Surrogate-model predictions for possibly hypothetical materials (not calculations)

When the junction between InₓGa₁₋ₓN (x = 0.1875) and MgₓZn₁₋ₓO (x = 0.25), coherently strained to (0001)-oriented In₀.₃₁₂₅Ga₀.₆₈₇₅N is calculated with ML-HSE06 with spin–orbit coupling (remark: this method failed a lab check), the hole barrier from the first layer into the second is 0.28 eV. When the junction between In₀.₁₂₅Al₀.₈₇₅As₀.₈₇₅P₀.₁₂₅ and InₓGa₁₋ₓAs (x = 0.4375), coherently strained to (001)-oriented InP is calculated with ML-HSE06 with spin–orbit coupling (remark: this method failed a lab check), the hole barrier from the first layer into the second is -0.39 eV. When In0.3125Ga0.6875As0.625P0.375/Zn0.4375Cd0.1875Mg0.375S on GaAs(110) is calculated with ML-HSE06 with spin–orbit coupling (remark: this method failed a lab check), the hole barrier from the first layer into the second is 1.80 eV. We ran ML-HSE06 with spin–orbit coupling on the junction between AlAs₁₋ₓSbₓ (x = 0.5) and GaAs₁₋ₓPₓ (x = 0.4375), coherently strained to (001)-oriented In₀.₃₁₂₅Al₀.₆₈₇₅P (remark: this method failed a lab check) and found that its hole barrier from the first layer into the second is 0.41 eV. We ran ML-HSE06 with spin–orbit coupling on the junction between In₀.₅Ga₀.₅As₀.₅P₀.₅ and AlₓGa₁₋ₓAs (x = 0.5), coherently strained to (001)-oriented GaAs (remark: this method failed a lab check) and found that its hole barrier from the first layer into the second is 0.17 eV. When In0.875Ga0.125As/AlAs on In0.625Al0.375As(001) is calculated with ML-HSE06 with spin–orbit coupling (remark: this method failed a lab check), the hole barrier from the first layer into the second is 0.42 eV. When Al0.3125Ga0.6875As0.625Sb0.375/InP on InP(001) is calculated with ML-HSE06 with spin–orbit coupling (remark: this method failed a lab check), the hole barrier from the first layer into the second is 0.66 eV. When the junction between AlAs₁₋ₓPₓ (x = 0.5) and Si₁₋ₓGeₓ (x = 0.53125), coherently strained to (110)-oriented Si₀.₂₅Ge₀.₇₅ is calculated with ML-HSE06 with spin–orbit coupling (remark: this method failed a lab check), the hole barrier from the first layer into the second is -1.04 eV. We ran ML-HSE06 with spin–orbit coupling on the junction between Cd₀.₅₆₂₅Mg₀.₄₃₇₅S₀.₅Se₀.₅ and AlAs₁₋ₓSbₓ (x = 0.4375), coherently strained to (001)-oriented InP (remark: this method failed a lab check) and found that its hole barrier from the first layer into the second is -1.57 eV. When the junction between GaAs₁₋ₓSbₓ (x = 0.6875) and MgSe₁₋ₓTeₓ (x = 0.75), coherently strained to (110)-oriented AlSb is calculated with ML-HSE06 with spin–orbit coupling (remark: this method failed a lab check), the hole barrier from the first layer into the second is 1.48 eV. We ran ML-HSE06 with spin–orbit coupling on the junction between HgₓZn₁₋ₓS (x = 0.1875) and InₓGa₁₋ₓP (x = 0.375), coherently strained to (001)-oriented GaAs (remark: this method failed a lab check) and found that its hole barrier from the first layer into the second is -0.70 eV. We ran ML-HSE06 with spin–orbit coupling on In0.125Ga0.875Sb/AlAs0.125Sb0.875 on In0.625Ga0.375As0.5625Sb0.4375(001) (remark: this method failed a lab check) and found that its hole barrier from the first layer into the second is 0.55 eV.